Values estimated by a neural network for materials that may not exist (not calculations):

## Ta0.59Zr0.33Y0.04Si0.04O2.275 glass
ML-r2SCAN+rVV10 results
remark: a learned potential made the glass
Young's modulus: 103 GPa

## YAlHfOxNy glass (Y:Al:Hf = 44:34:22, O:N = 54:46)
ML-r2SCAN+rVV10 results
remark: a learned potential made the glass
Young's modulus: 132 GPa